These calculated values have been blurred a little, so none is exact.

If approximate r2SCAN is used for the Al0.25Ga0.75As/GaAs(001) heterostructure with an interfacial As atom replaced by Bi (1.56 x 10^14 cm^-2), the resulting site energy when replacing arsenic in the interior of GaAs, with the main interface site taken as zero is about -0.1 eV.
The approximate r2SCAN change in band lineup (In0.5Ga0.5As minus InP) for a substitutional Sc impurity (Ga or In site) at the In0.5Ga0.5As/InP(001) interface (1.43 x 10^14 cm^-2) is -0.02 eV.
The approximate r2SCAN ΔE_seg (GaAs bulk → interface) for the H interstitial at the interface between GaAs and the Ge(001) substrate (0.78 x 10^14 cm^-2) (remark: another sort of site lies lower) is about -0.53 eV.
System: a (10-13) grain boundary in Ru, second form, with its tight atom taken out; functional: approximate r2SCAN; segregation energy per defect: about -1.60 eV.
Turning to the N_C-Mg_C complex in cubic diamond (C), the approximate HSE06 transition level ε(+1/0) measured from the VBM amounts to 1.3 eV.
The approximate HSE06 value of the transition level ε(+5/0) measured down from the CBM for the H_i-N_O complex in InGaZnO4 (P2/m, modeled as an ordered alloy) (remark: N_O–H_i(+5) may not be converged) is 2.62 eV.
The entry for the V_O-Nb_Zr complex in monoclinic ZrO2 records the approximate HSE06 binding energy Eb for neutral pair from neutral constituents (> 0 is attractive) as about 0.52 eV.
Approximate HSE06 interfacial interstitial energy relative to the main interface site for H_i at the In0.5Al0.5As/In0.5Ga0.5As(001) heterointerface (1.44 x 10^14 cm^-2): -0.03 eV.
The entry for As in place of P at the interface of In0.5Al0.5P on In0.5Ga0.5P(001) (1.55×10¹⁴ per cm²) records the approximate r2SCAN E(dopant in In0.5Al0.5P) − E(dopant in In0.5Ga0.5P) as about 0.1 eV.
